compound & symmetry & method & ΔE to next CB (same spin) [eV] \\
\hline
V4S3OF12 & C2 & ML-r²SCAN+U+rVV10 & 0.05 \\
Na3Ca2NpS6 & C2/m & ML-r²SCAN+rVV10 & 0.04 \\
CsCuMnF6 & P3 & ML-r²SCAN+U & 0.16 \\
Gd3Tl3PoTe2S3 & Cc & ML-r²SCAN+rVV10 & 0.07 \\
Mg2MnSe3 & Pnma & ML-r²SCAN+rVV10 & 0.04 \\
GdAgP4O12 & P21/c & ML-r²SCAN & 0.01 \\
BaSr2Mn2CrN6 & P21/c & ML-r²SCAN & 0.02 \\
Pu(PO4)F & P4222 & ML-r²SCAN & 0.01 \\
Rb2AlPu3O12 & R-3m & ML-r²SCAN & 0.05 \\
Fe2V4O9 & Cc & ML-r²SCAN+U & 0.00 \\
Na2NiSnF8 & P2/m & ML-r²SCAN+U & 0.89 \\
LiMgCo3Cu3O8 & C2/m & ML-r²SCAN+U & 0.11 \\